Note: every value here is a machine-learned estimate of the named method's result; none was calculated or measured. Some random noise has been added.

The pair binding energy (energy of the isolated neutral defects minus that of the neutral pair) obtained with ML-predicted HSE06 for Cu substituting for Cd immediately neighbouring one Al atom in an interstitial position in zinc-blende CdTe is 2.22 eV.
System: a single Cl atom replacing O and one P atom in place of a host Sn atom side by side in rutile SnO2; functional: ML-predicted HSE06; complex binding energy (sum of the two neutral formation energies minus that of the neutral pair): 1.36 eV.
Result for a single Bi atom replacing O in the first coordination shell of Bi occupying one O site in rutile TiO2, ML-predicted HSE06 level, pair binding energy (energy of the isolated neutral defects minus that of the neutral pair): about 0.70 eV.
For a system consisting of the 1NN complex of a single Bi atom replacing O with a single Bi atom replacing O in HfO2 (Pca21) (remark: all defects neutral), the ML-predicted HSE06 binding energy is 0.87 eV.
For the 1NN complex of the Pt_Ga substitutional defect with one B atom in place of a host Ga atom in zinc-blende GaSb, the pairing energy (isolated neutral defects minus neutral pair, positive if bound) expected from ML-predicted HSE06 is 0.27 eV.
ML-predicted HSE06 puts the binding energy (cost of moving the two defects far apart, all species neutral) for Bi substituting for W in the first coordination shell of Ba occupying one W site in WS2 (P63/mmc) at 0.5 eV.
The ML-predicted HSE06 number for the defect-defect binding energy of a vacancy on the O sublattice adjacent to Br substituting for O in Ga2O3 (remark: all defects neutral) is -0.9 eV.
Applied to the nearest-neighbour configuration of substitutional P on the Zr site and substitutional Bi on the O site in monoclinic ZrO2, ML-predicted HSE06 gives the binding energy (cost of moving the two defects far apart, all species neutral) as 4.43 eV.
The ML-predicted HSE06 value of the binding energy (cost of moving the two defects far apart, all species neutral) for the nearest-neighbour pair of the S monovacancy and Mo at an interstitial site in zinc-blende ZnS is 2.78 eV.
The ML-predicted HSE06 result for the defect-pair binding energy of one Ag atom in place of a host Ga atom directly beside interstitial Na in GaN (P63mc) (remark: all defects neutral) is 3.3 eV.
We report the ML-predicted HSE06 binding energy for an extra H atom between lattice sites captured by a vacancy left by a missing Te atom in ZnTe (F-43m) (remark: all defects neutral) as about 3.0 eV.
We report the ML-predicted HSE06 neutral binding energy (referenced to the two isolated neutral defects, positive if pairing is favoured) for Zn substituting for Si and F on the O sublattice on neighbouring sites in SiO2 as 7.1 eV.
[ML-predicted HSE06] The defect binding energy (pair and separate parts all uncharged, positive means bound) for the nearest-neighbour configuration of an extra vanadium atom between lattice sites and N at a site normally held by O in rutile GeO2 is about 3.52 eV.
With the ML-predicted HSE06 functional, the binding energy (drop in energy from two distant neutral defects to one neutral pair) for one C atom in an interstitial position and As occupying one S site side by side in bulk 2H-MoS2 works out to about 0.8 eV.
The entry for the first-neighbour pair formed by the Te_O substitutional defect and one Pt atom in an interstitial position in ZrSiO4 records the ML-predicted HSE06 association energy (energy released on pairing, with all species neutral) as 1.3 eV.
For the nearest-neighbour configuration of interstitial Au and a single H interstitial in ZrSiO4 (I41/amd), we find the ML-predicted HSE06 defect-pair binding energy (all species neutral, positive for attraction) to be 2.8 eV.
ML-predicted HSE06 | wurtzite AlN containing one Ba atom in place of a host Al atom and the Si-on-N substitution as nearest neighbours (remark: all defects neutral) | pairwise binding energy | 2.8 eV
